Surrogate-model predictions

At the surrogate r2SCAN level, migration of the Mg_C–Vac_C pair in 3C-silicon carbide in F4̄3m (q = -4) shows a migration barrier of 4.69 eV.
According to surrogate r2SCAN, Coᵢ migration in zinc-blende aluminum arsenide in F4̄3m (q = 0) has a migration barrier of 0.45 eV.
At the ML-estimated r2SCAN level, Nbᵢ migration in zinc-blende ZnSe in F4̄3m (q = +2) shows a migration barrier of 1.12 eV.
According to ML-r2SCAN, migration of the Lu_Si–Vac_Si pair in C54 titanium disilicide in Fddd has a migration barrier of 1.8 eV.
At the ML-r2SCAN level, Ge migration by the vacancy mechanism in NiSi in Pnma (orthorhombic, on Si's site, paired with a vacancy of Si) shows a migration barrier of 1.58 eV.
According to surrogate r2SCAN, Feᵢ migration in zircon-type hafnium orthosilicate in I4₁/amd (q = +2) has a migration barrier of 0.59 eV.
At the ML-r2SCAN level, migration of the Te_O–Vac_O pair in α-quartz silicon dioxide in P3₂21 (q = +2) shows a migration barrier of 4.12 eV.
At the ML-predicted r2SCAN level, Bᵢ migration in rhombohedral lanthanum aluminum oxide in R3̄c (q = +1) shows a migration barrier of 1.51 eV.
At the estimated r2SCAN level, Au migration by the interstitial mechanism in CaF2 in Fm-3m (fluorite-type, charge +1) shows a migration barrier of 1.25 eV.
According to surrogate HSE06, Coᵢ migration in tetragonal zirconium oxide in P4₂/nmc (q = 0) has a migration barrier of 1.45 eV.
At the estimated r2SCAN level, Cr migration by the interstitial mechanism in HfO2 in Pca21 (polar orthorhombic, charge +2) shows a migration barrier of 2.86 eV.
At the ML-estimated r2SCAN level, Ptᵢ migration in ordered zinc-blende In₀.₅Ga₀.₅As in P4̄m2 (q = 0) shows a migration barrier of 0.4 eV.
According to estimated HSE06, migration of the Ca_B–Vac_B pair in zinc-blende boron nitride in F4̄3m (q = -4) has a migration barrier of 3.57 eV.
At the estimated r2SCAN level, Co migration by the interstitial mechanism in InGaZnO4 in P2/m (ordered crystalline, charge +1) shows a migration barrier of 0.46 eV.
At the surrogate r2SCAN level, Cuᵢ migration in zinc-blende gallium(III) arsenide in F4̄3m (q = +2) shows a migration barrier of 0.4 eV.
According to surrogate r2SCAN, Srᵢ migration in wurtzite gallium(III) nitride in P6₃mc (q = +2) has a migration barrier of 1.22 eV.
According to ML-predicted HSE06, Crᵢ migration in corundum aluminium oxide in R3̄c (q = +2) has a migration barrier of 3.7 eV.
According to surrogate r2SCAN, Brᵢ migration in zinc-blende ZnTe in F4̄3m (q = -1) has a migration barrier of 0.97 eV.
At the estimated HSE06 level, Sᵢ migration in ordered zinc-blende Si₀.₅Ge₀.₅ in F4̄3m (q = +2) shows a migration barrier of 1.61 eV.
According to surrogate r2SCAN, migration of the Co_N–Vac_N pair in rock-salt titanium mononitride in Fm3̄m has a migration barrier of 3.52 eV.
At the estimated HSE06 level, Crᵢ migration in wurtzite zinc(II) oxide in P6₃mc (q = +1) shows a migration barrier of 0.64 eV.
According to ML-r2SCAN, Hf migration by the interstitial mechanism in AlN in P63mc (wurtzite, charge 0) has a migration barrier of 1.85 eV.
According to ML-estimated r2SCAN, Siᵢ migration in zinc-blende cadmium telluride in F4̄3m (q = 0) has a migration barrier of 0.58 eV.
At the estimated r2SCAN level, Taᵢ migration in bixbyite scandium(III) oxide in Ia3̄ (q = +5) shows a migration barrier of 2.51 eV.